Learned estimates of DFT results for known or invented materials.

Calculations on bilayer PtTe2I with ML-r2SCAN+rVV10 (remark: this method failed a lab check) yield a separation energy per unit area of 0.404 J m-2.
With ML-r2SCAN+rVV10, we obtain for bilayer MgCl2 (remark: this method failed a lab check) a separation energy per unit area of 0.168 J m-2.
Calculations on the CuSe2I bilayer with ML-r2SCAN+rVV10 (remark: this method failed a lab check) yield a separation energy per unit area of 0.277 J m-2.
With ML-r2SCAN+rVV10, we obtain for the SrCr2S4 bilayer (remark: this method failed a lab check) a separation energy per unit area of 0.352 J m-2.
Calculations on the Ta2CTe2 bilayer with ML-r2SCAN+rVV10 (remark: this method failed a lab check) yield a separation energy per unit area of 0.379 J m-2.
Calculations on the MnBr2 bilayer with ML-r2SCAN+rVV10 (remark: this method failed a lab check) yield a separation energy per unit area of 0.195 J m-2.
Calculations on bilayer Nb2AgTe4 with ML-r2SCAN+rVV10 (remark: this method failed a lab check) yield a separation energy per unit area of 0.449 J m-2.
Calculations on the Cd3Si4O10(OH)2 bilayer with ML-r2SCAN+rVV10 (remark: this method failed a lab check) yield a separation energy per unit area of 0.309 J m-2.
With ML-r2SCAN+rVV10, we obtain for the PtNCl bilayer (remark: this method failed a lab check) a separation energy per unit area of 0.280 J m-2.
With ML-r2SCAN+rVV10, we obtain for bilayer In2Te5 (remark: this method failed a lab check) a separation energy per unit area of 0.283 J m-2.
With ML-r2SCAN+rVV10, we obtain for the ThSe3 bilayer (remark: this method failed a lab check) a separation energy per unit area of 0.277 J m-2.
With ML-r2SCAN+rVV10, we obtain for the Ti2AsTe2 bilayer (remark: this method failed a lab check) a separation energy per unit area of 0.371 J m-2.